Machine-learning estimates for possibly hypothetical materials (not simulated directly).

[ML-DFT-r2SCAN] monoclinic Ca2Y6Ga3Ag13Pd3 (Pm, monoclinic): ρλ along the worst axis = 32 ×10⁻¹⁶ Ω m²
[ML-DFT-r2SCAN] orthorhombic Te3P (Pmm2, orthorhombic): ρλ along the worst axis = 24 ×10⁻¹⁶ Ω m²
[ML-DFT-r2SCAN] Pr4FeNi6Pt8 (Fddd): ρλ along the worst axis = 26 ×10⁻¹⁶ Ω m²
[ML-DFT-r2SCAN] tetragonal CoRu3Be4 (I4/mmm, tetragonal): ρλ along the worst axis = 11 ×10⁻¹⁶ Ω m²
[ML-DFT-r2SCAN] HfS (P-6m2): ρλ along the worst axis = 273 ×10⁻¹⁶ Ω m²
[ML-DFT-r2SCAN] tetragonal SrCaNi8Sn4 (I422, tetragonal): ρλ along the worst axis = 21 ×10⁻¹⁶ Ω m²
[ML-DFT-r2SCAN] ZrTi8Sb3 (Cc): ρλ along the worst axis = 51 ×10⁻¹⁶ Ω m²
[ML-DFT-r2SCAN] orthorhombic ScNiGaGe2 (Cmmm, orthorhombic): ρλ along the worst axis = 25 ×10⁻¹⁶ Ω m²
[ML-DFT-r2SCAN] monoclinic Sc4Al3Cu4Ge3 (P21/m, monoclinic): ρλ along the worst axis = 47 ×10⁻¹⁶ Ω m²
[ML-DFT-r2SCAN] LaRu2B6 (Immm): ρλ along the worst axis = 22 ×10⁻¹⁶ Ω m²
[ML-DFT-r2SCAN] orthorhombic Sr2Na5Sn3N2 (Cmmm, orthorhombic): ρλ along the worst axis = 330 ×10⁻¹⁶ Ω m²
[ML-DFT-r2SCAN] rhombohedral Sc2Zn16In (R3m, rhombohedral): ρλ along the worst axis = 22 ×10⁻¹⁶ Ω m²